Surrogate-model predictions for materials that may not exist (not calculations)

Crystal  Space group  System  Functional  Energy to exchange two nearby atoms [eV]
Ga<sub>2</sub>O<sub>13</sub>V<sub>2</sub>W<sub>2</sub>  P2<sub>1</sub>  W–V antisite pair, charge: 0  ML-r2SCAN+U+rVV10  -0.12
YCu  Cmcm  Y and Cu on each other's sites, charge: 0  ML-DFT-r2SCAN  2.49
B<sub>2</sub>Ru<sub>3</sub>Sn<sub>2</sub>  Cmmm  Sn–B antisite pair, charge: 0  ML-DFT-r2SCAN  2.97
rock-salt BiSe  -  Bi–Se antisite pair, charge: 0  ML-r2SCAN+rVV10  0.40
Si2Sn2HgAs2P  #146  one arsenic and one tin atom with their lattice sites swapped, charge: 0  ML-DFT-r2SCAN  0.53
CdS<sub>2</sub>Si  I-42d  Cd–Si antisite pair, charge: 0  ML-DFT-r2SCAN  1.64
germanium(II) telluride (GeTe)  Pnma  Ge–Te antisite pair, charge: 0  ML-r2SCAN+rVV10  1.64
TiNb3Sn2B2  P3m1  B and Ti on each other's sites, charge: 0  ML-DFT-r2SCAN  5.60
Al<sub>3</sub>As<sub>8</sub>Ga<sub>2</sub>In<sub>3</sub>  C2/m  Al–Ga antisite pair, charge: 0  ML-r2SCAN+rVV10  -0.14
Ni7Ru  Fm-3m  Ni and Ru on each other's sites, charge: 0  ML-DFT-r2SCAN  -0.26
Al<sub>6</sub>Mg<sub>5</sub>O<sub>14</sub>  P2/m  Al–Mg antisite pair, charge: 0  ML-r2SCAN+U  0.39
MgNiSSe  R3m  Mg–Ni antisite pair, charge: 0  ML-DFT-r2SCAN  0.25